crystal; theory; remark; interfacial work of separation [J m⁻²]
CaS bilayer; ML-r²SCAN+rVV10; this method failed a lab check; 0.32
bilayer MoNCl3; ML-r²SCAN+rVV10; this method failed a lab check; 0.16
SbS₂ bilayer; ML-r²SCAN+rVV10; this method failed a lab check; 0.32
Ga₂S bilayer; ML-r²SCAN+rVV10; this method failed a lab check; 0.36
Mn(OH)₂ bilayer; ML-r²SCAN+rVV10; this method failed a lab check; 0.57
NbNiTe₅ bilayer; ML-r²SCAN+rVV10; this method failed a lab check; 0.35
bilayer YAgP2Se6; ML-r²SCAN+rVV10; this method failed a lab check; 0.25
Mg₂Al₂Se₅ bilayer; ML-r²SCAN+rVV10; this method failed a lab check; 0.24